A fitted model's guesses for possibly hypothetical materials (not simulated directly).

ML-r²SCAN with HSE06 band edges run on orthorhombic LiSrLaS3 (lithium strontium lanthanum sulfide) [Pnma, #62], S_i, at the chemical potential limit most favorable to the defect (remark: further charges may be stable) finished: defect formation energy at mid-gap = 1.33 eV